# Properties predicted by machine learning (not calculations)

When the GaAsP (6.25% P)/AlAsP (62.5% P) heterojunction, pseudomorphic on GaAs(001) is calculated with ML-HSE06+SOC, the estimated energy gap of the second layer is 1.9 eV.
When Cu₅SiTe₆ in C2/m is calculated with ML-r2SCAN+rVV10, the VLT (10 nm film) is 51 %.
We ran ML-r²SCAN on Zr5InNb4 in P4/mmm and found that its cohesive energy is 5.8 eV per atom.
We ran ML-r²SCAN on Mg₂GaCuAg₆Au₆ in P4/mmm and found that its Debye-averaged speed of sound is 1.6 km s⁻¹.
We ran ML-r²SCAN on Mg₂Al₄NiIr₈Pd in P31m and found that its energy of the lowest plasmon mode is 21 eV.
We ran ML-r2SCAN+rVV10 on K₂OsBr₅Cl in I4mm and found that its effective mass of electrons in the (001) plane is 8 m₀.
When Y₄Sc₈V₃Si₉ in P-3m1 is calculated with ML-r²SCAN, the max. atomic moment is 1.9 μB.
When Mg₂Ga₂SeS₄ in P-3m1 is calculated with ML-r2SCAN+rVV10 and r2SCAN, the average LO phonon energy is 41 meV.
When ScGa₂ on AlGaN₂ (10-10) is calculated with ML-r2SCAN with HSE06 band edges (remark: this method failed a lab check), the barrier height ΦBp is 2.6 eV.
When the (010) surface of La₂CoN₃ in P-1 is calculated with ML-r²SCAN, the estimated Eg(surface) is 0.5 eV.
We ran ML-r²SCAN on Sr3Pt3Cu in C2/m and found that its binding energy per atom relative to free atoms (SOC included) is 4.2 eV per atom.
When BaCd₁₄In₇Ag₇S₃₆ in C2 is calculated with ML-r²SCAN, the magnitude of the hydrostatic piezoelectric coefficient dh is 1.4 pC/N.
When P at the Si position (P_Si) in AgCuHgSiSe₄ in I-4 (in the growth that favours it most) is calculated with ML-r2SCAN with HSE06 band edges (remark: further charges may be stable), the formation energy in the +1 charge state with the Fermi level at the valence band maximum is 0.4 eV.
When TcP₂SO in Cc is calculated with ML-r²SCAN, the r2SCAN band gap before spin-orbit correction is 0.8 eV.
We ran ML-r2SCAN and r2SCAN+rVV10 on LaPSe₄ in P-1 and found that its ε0 − ε∞ is 3.6.
When Ni₂FeAlTe₄ in I-42m is calculated with ML-r²SCAN, the vib. free energy (50 K) is 27 meV/atom.
We ran ML-r²SCAN on Dy₂SiO₅ in Pnma (at 300 K) and found that its phonon thermal conductivity is 7 W/m·K.
When antisite P on the Ga sublattice (P_Ga) in GaP in F-43m (in the growth that favours it most) is calculated with ML-r2SCAN+rVV10 with HSE06 band edges (remark: further charges may be stable), the formation energy in the -1 charge state with the Fermi level at the valence band maximum is 3.9 eV.
When Ba₇Co₆BiO₁₉ in P2₁/c is calculated with ML-r2SCAN+U, the mean atomic volume is 15 Å³ per atom.
When Ac₂TiO₅ in Pnma is calculated with ML-r²SCAN, the m*_DOS (electrons) is 5 m₀.
We ran ML-r2SCAN+rVV10 on Sc₃Nb₆Sn₃As₂Se₉ in Fddd and found that its Fermi velocity vF (rms) is 3.3 ×10⁵ m/s.
When N at the Te position (N_Te) in CuZn₂AlTe₄ in I-42m (in the growth that favours it most) is calculated with ML-r2SCAN+rVV10 with HSE06 band edges (remark: further charges may be stable), the formation energy in the -1 charge state with the Fermi level at the valence band maximum is 4.0 eV.
We ran ML-r²SCAN on Sr₂Co₅B₄ in Fmmm and found that its reflectance at 450 nm is 42 %.
We ran ML-r²SCAN on Mg₂Pt₄AgGe in F-43m and found that its reflectance at 450 nm is 50 %.